Ag₂CuRhCl₆ (silver copper rhodium chloride) (P1, no. 1) by ML-r2SCAN+rVV10 → hole mass 4.0 m_e
In₃BiTe (indium bismuth telluride) (P3m1, no. 156) by ML-r2SCAN+rVV10 → bulk modulus 29.7 GPa
GeAsSbTe glass (atomic ratio Ge:As:Sb:Te = 21:7:13:59) by ML-HSE06 (remark: a learned potential made the glass) → predicted gap without tail states 1.25 eV
Sn₂BrCl₃ (Cmcm, no. 63) by ML-r²SCAN → mean electron mass 0.56 m_e
BaH₆BrN₂Cl (Pnma, no. 62) by ML-r2SCAN+rVV10 (remark: without LO-TO splitting) → top optical phonon 3698 cm-1
ZrBr2 (P63/mmc), temperature: 300 by ML-r2SCAN+D4 → mean lattice thermal conductivity with one isotope of each element at 300 K by the Boltzmann equation in r2SCAN 16.9 W/(m K)
FeAlB glass (atomic ratio Fe:Al:B = 42:7:51) by ML-r²SCAN (remark: a learned potential made the glass) → formation energy -0.01 eV/atom
intermetallic Zr₄Sn₃(4 1 1) surface (I4̄3d, no. 220) by ML-r²SCAN → work function 3.88 eV
Mn₂BaAs₃O₈ (P4₂/nmc, no. 137) by ML-r2SCAN+rVV10 → mean linear thermal expansion at 300 K 10.4 ppm/K
Ba₂Mn₃ZnGe₄ (barium manganese zinc germanide) (P6mm, no. 183) by ML-r²SCAN → shear modulus 37.0 GPa
TaNb7 (Im-3m), Ta and Nb on each other's sites, charge: 0 by ML-r²SCAN → energy to exchange two nearby atoms -0.13 eV
intermetallic CaGa₂Ta₃ (P6/mmm, no. 191) by ML-r²SCAN → phonon-limited resistivity at 300 K 41.8 μΩ cm